Machine-learning estimates, not calculations

| crystal | method | remark | interface separation energy [J/m^2] |
|---|---|---|---|
| Pm-3m Sc3InN(111) on R-3m RbLaO2(0001) | estimated r2SCAN+rVV10 | this method failed a lab check: work of separation | 0.41 |
| Fm-3m Au(110) deposited on P21/c XeF4(10-2) | estimated r2SCAN+rVV10 | this method failed a lab check: work of separation | 0.96 |
| P63/mmc Cr2AlC(10-10) deposited on P42/mnm TiO2(100) | estimated r2SCAN+rVV10 | this method failed a lab check: work of separation | 1.09 |
| P4/mmm NbIr(101) deposited on I41/amd Sn(100) | estimated r2SCAN+rVV10 | - | 2.79 |